Estimated by a model fitted to DFT

monoclinic gallium oxide, B_Ga–Ta_Ga complex; ML-predicted hybrid DFT (HSE06) (remark: shallow levels aren't counted); transition level above valence band (+2/+1): 3.39 eV
cubic BAs in F-43m, Br on As's site next to Lu on B's site; ML-hybrid DFT (HSE06) (remark: shallow levels aren't counted); transition level above valence band (+2/+1): 0.79 eV
alpha-alumina, Ti_Al–Cr_i complex; ML-estimated hybrid DFT (HSE06) (remark: shallow levels aren't counted); transition level above valence band (+3/+2): 2.75 eV
low quartz (silica), As-for-Si substitution complexed with vanadium in an interstitial position; ML-predicted hybrid DFT (HSE06) (remark: shallow levels aren't counted); transition level above valence band (0/-1): 6.68 eV
CuAu-type In0.5Ga0.5As, Mo_Ga–P_Ga complex, alloy with ordered site occupancy; estimated hybrid DFT (HSE06) (remark: shallow levels aren't counted); transition level above valence band (+2/+1): 0.28 eV
zircon (ZrSiO4), Nb-for-Zr substitution complexed with vanadium in an interstitial position; ML-hybrid DFT (HSE06) (remark: shallow levels aren't counted); transition level above valence band (+2/+1): 3.44 eV
2H-tungsten diselenide, S_Se–Vac_Se complex; ML-predicted hybrid DFT (HSE06) (remark: shallow levels aren't counted); transition level above valence band (0/-1): 1.08 eV
monoclinic HfO2 in P21/c, B on Hf's site next to Y on Hf's site; ML-hybrid DFT (HSE06) (remark: shallow levels aren't counted); transition level above valence band (0/-2): 1.4 eV
carbon in No. 227, B_C–Ca_C complex; surrogate hybrid DFT (HSE06) (remark: shallow levels aren't counted); transition level above valence band (0/-1): 2.16 eV
ZnTe in F-43m, Nb on Zn's site next to interstitial Be; surrogate hybrid DFT (HSE06) (remark: shallow levels aren't counted); transition level above valence band (+2/+1): 1.05 eV
cassiterite (tin dioxide), As_Sn–C_Sn complex; estimated hybrid DFT (HSE06) (remark: shallow levels aren't counted); transition level above valence band (+2/+1): 0.48 eV
hafnon (hafnium silicate), Al_Hf–O_Hf complex; surrogate hybrid DFT (HSE06) (remark: shallow levels aren't counted); transition level above valence band (-3/-4): 5.26 eV
diamond cubic Si in Fd-3m, interstitial Li next to interstitial Si; ML-predicted hybrid DFT (HSE06) (remark: shallow levels aren't counted); transition level above valence band (0/-1): 0.88 eV
rutile GeO2 in P42/mnm, Te on O's site next to interstitial F; ML-predicted hybrid DFT (HSE06) (remark: shallow levels aren't counted); transition level above valence band (0/-1): 1.93 eV
aluminum nitride, Ca_Al–Se_N complex; surrogate hybrid DFT (HSE06) (remark: shallow levels aren't counted); transition level above valence band (+2/0): 0.98 eV
wurtzite GaN in P63mc, C on N's site next to interstitial Cu; ML-hybrid DFT (HSE06) (remark: shallow levels aren't counted); transition level above valence band (+1/0): 1.04 eV